Approximate values from a learned model (not simulated directly).

We ran ML-r2SCAN+rVV10 on amorphous Si59Zn26Mg15 oxide (remark: a learned potential made the glass) and found that its mass per unit volume is 3.05 g/cm3.
We ran ML-r2SCAN+rVV10 on non-crystalline SiMgYON (22.6 at.% Si, 10.7 at.% Mg, 7.8 at.% Y, 41.2 at.% O and 17.7 at.% N) (remark: a learned potential made the glass) and found that its mass per unit volume is 3.37 g/cm3.
We ran ML-r2SCAN+rVV10 on non-crystalline SiBON (35 at.% Si, 3.5 at.% B, 34.5 at.% O and 27.1 at.% N) (remark: a learned potential made the glass) and found that its mass per unit volume is 2.58 g/cm3.
When amorphous Ge29Sb32Se21Te18 is calculated with ML-r2SCAN+rVV10 (remark: a learned potential made the glass), the mass per unit volume is 5.48 g/cm3.
When non-crystalline (Zr0.75Si0.25)O2 is calculated with ML-r2SCAN+rVV10 (remark: a learned potential made the glass), the mass per unit volume is 4.70 g/cm3.
We ran ML-DFT-r2SCAN on non-crystalline Si-Y (22 at.% Y, balance Si) (remark: a learned potential made the glass) and found that its mass per unit volume is 4.12 g/cm3.
We ran ML-r2SCAN+rVV10 on amorphous Si53Ba17Zr15B15 oxide (remark: a learned potential made the glass) and found that its mass per unit volume is 3.35 g/cm3.
We ran ML-r2SCAN+rVV10 on non-crystalline indium tin calcium hafnium oxide (In0.67Sn0.17Ca0.13Hf0.03O1.535) (remark: a learned potential made the glass) and found that its mass per unit volume is 6.48 g/cm3.
We ran ML-r2SCAN+rVV10 on non-crystalline W-Te-O (cation ratio W:Te = 86:14) (remark: a learned potential made the glass) and found that its mass per unit volume is 5.56 g/cm3.
When non-crystalline Se-S-Sb (34 at.% S and 16 at.% Sb, balance Se) is calculated with ML-r2SCAN+rVV10 (remark: a learned potential made the glass), the mass per unit volume is 3.96 g/cm3.
We ran ML-r2SCAN+rVV10 on non-crystalline S-Ag-Te (41 at.% Ag and 12 at.% Te, balance S) (remark: a learned potential made the glass) and found that its mass per unit volume is 5.80 g/cm3.
We ran ML-DFT-r2SCAN on a-Co-Ni-B-Si (29 at.% Ni, 23 at.% B and 6 at.% Si, balance Co) (remark: a learned potential made the glass) and found that its mass per unit volume is 7.99 g/cm3.